Surrogate-model predictions

1. 4H-SiC (P63mc), C on Si's site next to In on C's site: ML-predicted HSE (remark: shallow levels aren't counted) (0/-) charge transition level below the CBM 1.24 eV
2. h-BN (#194), Ti(B)-Mnᵢ: surrogate HSE (remark: shallow levels aren't counted) (3+/2+) charge transition level below the CBM 4.98 eV
3. alpha-Al₂O₃ (#167), Na(Al)-Mnᵢ: surrogate HSE (remark: shallow levels aren't counted) (2+/+) charge transition level below the CBM 7.03 eV
4. cubic CeO₂, B(Ce)-In(Ce): ML-predicted HSE (remark: shallow levels aren't counted) (+/0) charge transition level below the CBM 2.69 eV
5. monoclinic HfO2 (P21/c), As on O's site next to P on Hf's site: ML-HSE (remark: shallow levels aren't counted) (6+/4+) charge transition level below the CBM 4.34 eV
6. diamond cubic Si (Fd-3m), interstitial Co next to interstitial Cu: estimated HSE (remark: shallow levels aren't counted) (2+/+) charge transition level below the CBM 0.59 eV
7. bixbyite In2O3 (Ia-3), N on O's site next to Ti on In's site: ML-estimated HSE (remark: shallow levels aren't counted) (3+/2+) charge transition level below the CBM 1.43 eV
8. zincblende CdTe (#216), I(Te)-Liᵢ: estimated HSE (remark: shallow levels aren't counted) (2+/0) charge transition level below the CBM 0.08 eV
9. baddeleyite (ZrO₂), Y(Zr)-Mnᵢ: surrogate HSE (remark: shallow levels aren't counted) (+/0) charge transition level below the CBM 2.27 eV
10. wurtzite GaN, As(N)-Fᵢ: ML-predicted HSE (remark: shallow levels aren't counted) (+/-) charge transition level below the CBM 1.95 eV
11. CuAu-type InGaAs₂, Mn(Ga)-Mn(Ga), alloy in an ordered configuration: ML-predicted HSE (remark: shallow levels aren't counted) (-/2-) charge transition level below the CBM 0.22 eV
12. α-quartz SiO2 (P3221), As on Si's site next to interstitial Na: ML-HSE (remark: shallow levels aren't counted) (+/0) charge transition level below the CBM 4.78 eV
13. wurtzite BeO (P63mc), N on O's site next to interstitial Fe: surrogate HSE (remark: shallow levels aren't counted) (0/-) charge transition level below the CBM 2.77 eV